Estimates for ideal, clean interfaces

| compound | method | remark | work of separation [J/m²] |
|---|---|---|---|
| orthorhombic Pt2Ge3(100) on tetragonal Ba2PbO4(110) | ML-predicted r2SCAN+rVV10 | this method failed a lab check: work of separation | 1.58 |
| orthorhombic NaAlF4(010) on orthorhombic TlF(100) | ML-predicted r2SCAN+rVV10 | - | 0.2 |
| cubic PbTe(110) on trigonal HfSe2(0001) | ML-predicted r2SCAN+rVV10 | - | 0.35 |
| P6/mmm NdGa2(10-12) on Pm-3m TmAu(111) | ML-predicted r2SCAN+rVV10 | - | 2.4 |
| I41/amd Sn(100) on Fd-3m Ge(110) | ML-predicted r2SCAN+rVV10 | this method failed a lab check: work of separation | 1.33 |
| Zn(0001)/HfO2(001) (baddeleyite type) interface | ML-predicted r2SCAN+rVV10 | this method failed a lab check: a work of adhesion's change between two substrates | 0.76 |
| tetragonal TiGa3(112) on hexagonal WS2(0001) | ML-predicted r2SCAN+rVV10 | this method failed a lab check: work of separation | 0.49 |
| cubic MgTe2(100) on tetragonal RuIn3(001) | ML-predicted r2SCAN+rVV10 | - | 1.6 |
| Pm-3m YZn(110) on Fm-3m LiCl(100) | ML-predicted r2SCAN+rVV10 | this method failed a lab check: work of separation | 0.42 |
| orthorhombic NiSi(111) on rock-salt NdTe(100) | ML-predicted r2SCAN+rVV10 | - | 2.01 |
| tetragonal Mo5Ge3(110) on C40 NbGe2(10-10) | ML-predicted r2SCAN+rVV10 | - | 3.51 |
| wurtzite-derived Mg2PN3(100) on rhombohedral NaScO2(0001) | ML-predicted r2SCAN+rVV10 | - | 1.12 |
| hexagonal NbB2(0001) on rhombohedral Sb(0001) | ML-predicted r2SCAN+rVV10 | - | 2.07 |
| cubic ScPt3(100) on tetragonal FePd(101) | ML-predicted r2SCAN+rVV10 | - | 3.58 |
| Sr(111)/tungsten carbide-structured MoC(10−11) interface | ML-predicted r2SCAN+rVV10 | this method has passed no lab check, and failed one on pairs that react | 2.05 |
| rhombohedral MgCN2(01-12) on α-SeO2(100) | ML-predicted r2SCAN+rVV10 | - | 0.52 |